Estimated by a model fitted to DFT

1. hexagonal Ru7B3(0001) on a cubic TiTc(111) substrate: ML-estimated r2SCAN+rVV10 work of separation 5.2 J/m²
2. tetragonal Y2BiO2(001) on a cubic KMgH3(100) substrate: ML-estimated r2SCAN+rVV10 (remark: this method failed a lab check: work of separation) work of separation 0.7 J/m²